Machine-learning estimates, not calculations

Q: What does surrogate r²SCAN+rVV10 give for a NbRu (101)/AgGaTe$_2$ (110) junction (remark: this method failed a lab check: work of separation)?
A: The interfacial work of separation is 2.15 J m-2.

Q: What does surrogate r²SCAN+rVV10 give for a HoTl (111)/TaB$_2$ (10$\bar{1}$1) junction?
A: The interfacial work of separation is 2.38 J m-2.

Task: estimate the surrogate r²SCAN+rVV10 result for I4/mmm TaNi2(001) on P-3m1 PtSe2(0001).
Answer: interfacial work of separation 1.9 J m-2

Task: estimate the surrogate r²SCAN+rVV10 result for the interface between Sb (0001) and HfN (001) (remark: this method has passed no lab check, and failed one on pairs that react).
Answer: interfacial work of separation 1.24 J m-2

Q: What does surrogate r²SCAN+rVV10 give for a NaErS$_2$ (0001)/KErS$_2$ (0001) junction?
A: The interfacial work of separation is 1.26 J m-2.

Q: What does surrogate r²SCAN+rVV10 give for a RuB$_2$ (001)/Ru (0001) junction?
A: The interfacial work of separation is 3.93 J m-2.

Task: estimate the surrogate r²SCAN+rVV10 result for an Ag (100)/Bi$_2$O$_2$Te (112) junction (remark: this method failed a lab check: work of separation).
Answer: interfacial work of separation 1.03 J m-2

Q: What does surrogate r²SCAN+rVV10 give for Pm-3m LaSn3(110) on P-3m1 SiTe2(10-10)?
A: The interfacial work of separation is 1.12 J m-2.

Task: estimate the surrogate r²SCAN+rVV10 result for Fm-3m Ir2P(110) on I4/mmm BaO2(001) (remark: this method failed a lab check: work of separation).
Answer: interfacial work of separation 1.48 J m-2

Q: What does surrogate r²SCAN+rVV10 give for a W$_2$B (101)/LaSF (101) junction (remark: this method failed a lab check: work of separation)?
A: The interfacial work of separation is 1.6 J m-2.

Q: What does surrogate r²SCAN+rVV10 give for a Nd$_2$O$_2$S (0001)/YTaO$_4$ (010) junction?
A: The interfacial work of separation is 1.24 J m-2.

Q: What does surrogate r²SCAN+rVV10 give for a rhombohedral GeTe (11$\bar{2}$0)/Ca$_2$Sn (001) junction?
A: The interfacial work of separation is 1.2 J m-2.